Approximate values from a learned model for materials that may not exist (not simulated directly):

Task: estimate the ML-r²SCAN+U result for MgCeAlSiO6 (space group R3, No. 146).
Answer: predicted energy band gap 2.0 eV

Q: What does ML-DFT-r2SCAN give for a dilute N solute in fcc silver?
A: The solution energy relative to the elemental solute is 2.7 eV.

Task: estimate the ML-DFT-r2SCAN result for Al2VFe3P6O24 (space group C2, No. 5).
Answer: effective hole mass 23 m0

Task: estimate the ML-DFT-r2SCAN result for amorphous silicon titanium oxynitride (Si0.77Ti0.23O1.31N0.46) (remark: a learned potential made the glass).
Answer: formation energy E_f -2.4 eV atom⁻¹

Q: What does ML-r²SCAN+U+rVV10 give for CoAl2F8 (space group P21, No. 4) (remark: without LO-TO splitting)?
A: The highest-frequency Γ mode without LO–TO splitting is 722 cm-1.

Q: What does ML-r²SCAN+rVV10 give for amorphous Ge–Sb–Te–Se (25 at.% Ge, 10 at.% Sb, 46 at.% Te and 19 at.% Se) (remark: a learned potential made the glass)?
A: The E-modulus is 20 GPa.

Q: What does ML-r²SCAN with HSE06's shift give for amorphous Ge18Se18Te44S20 (remark: a learned potential made the glass; this method failed a lab check)?
A: The predicted Tauc gap is 0.9 eV.

Task: estimate the ML-r²SCAN with HSE06's shift result for amorphous Ta58B34Cu8 oxide (remark: a learned potential made the glass; this method failed a lab check).
Answer: predicted Tauc gap 4.7 eV

Q: What does ML-r²SCAN+rVV10 give for the (110) surface of Cd(BF4)I (space group Pmn21)?
A: The surface energy per unit area is 0.2 J m⁻².

Q: What does ML-r²SCAN+rVV10 with HSE06 band edges give for Zr(10-10) on a MgAl2O4(110) substrate (remark: this method failed a lab check)?
A: The n-type barrier height is 2.6 eV.

Task: estimate the ML-r²SCAN+rVV10 result for Ge2S3 (space group P63/mcm, No. 193) (remark: without LO-TO splitting).
Answer: highest-frequency Γ mode without LO–TO splitting 409 cm-1

Task: estimate the ML-DD-RSH-CAM result for the P_S defect in Na2ZnSiS4 (space group I-4, No. 82) (remark: further charges may be stable).
Answer: transition level ε(-1/0) measured from the VBM 2.5 eV

Task: estimate the ML-DFT-r2SCAN result for Sc7GeAs7N (space group C222, No. 21).
Answer: predicted energy band gap 0.0 eV

Q: What does ML-r²SCAN+rVV10 give for the Ba3Ir4Sb4 (013) surface (space group Immm, No. 71)?
A: The surface energy per unit area is 0.9 J m⁻².

Task: estimate the ML-DFT-r2SCAN result for MgAg6Ga2 (space group C2/m).
Answer: plasma energy ħω_p (r2SCAN) 7.1 eV

Task: estimate the ML-DFT-r2SCAN result for CdZn4Te5 (space group P3m1).
Answer: r2SCAN high-frequency relative permittivity 7.6

Q: What does ML-DFT-r2SCAN give for the Ga2Al (103) surface (space group I4/mcm, No. 140)?
A: The E_vac − E_F is 4.2 eV.

Q: What does ML-r²SCAN with HSE06 band edges give for a ScPd2Ga/AlGaN2(10-10) Schottky junction (remark: this method failed a lab check)?
A: The n-type barrier height is 1.7 eV.

Task: estimate the ML-DFT-HSE06 result for Cs2SeI2Br4 (space group I4/m).
Answer: predicted energy band gap 2.0 eV

Task: estimate the ML-r²SCAN with hybrid band edges result for a-Nd2Be2O5/Si (remark: a learned potential made the glass; this method failed a lab check; 4f levels left out).
Answer: ΔE_c (barrier for electrons) 2.1 eV

Task: estimate the ML-r²SCAN+rVV10 result for Mg4Sn6Bi15Ir2Pd3 (space group P3m1, No. 156).
Answer: formation energy from the elements -0.1 eV atom⁻¹

Q: What does ML-r²SCAN+rVV10 give for amorphous W–Te–O (41 at.% W, 52 at.% Te and 7 at.% O, mass density 2.788 g cm⁻³) (remark: a learned potential made the glass)?
A: The ΔE_f is 0.1 eV atom⁻¹.

Task: estimate the ML-DFT-HSE06 result for HgBe4Te4S (space group R3m, No. 160).
Answer: predicted energy band gap 1.8 eV

Task: estimate the ML-HSE06 with spin-orbit coupling where it matters, over all directions result for TaNb2Al3O12 (space group Cmmm).
Answer: effective mass of electrons 1.1 m0